Task: estimate the ML-r2SCAN result for a dilute Ru impurity in face-centered cubic Ag.
Answer: solution energy E_sol (elemental solute reference) 2.03 eV

Q: What does ML-HSE06 with spin–orbit coupling give for a Ge0.78125Si0.21875/Ge0.90625Si0.09375 heterostructure, strained to Ge (001) (remark: this method failed a lab check)?
A: The band offset VBM(Si0.21875Ge0.78125) − VBM(Si0.09375Ge0.90625) is -0.08 eV.

Q: What does ML-PBEsol with spin–orbit coupling give for hexagonal LiCaPb (P-6m2)?
A: The room-temperature resistivity is 51 μΩ-cm.

Q: What does ML-r2SCAN give for the largely disordered Al3Cd/a-ZrO2 interface, interfacial oxygen 2 nm⁻² (remark: a learned potential made the glass)?
A: The unrelaxed W_sep is 2.80 J/m2.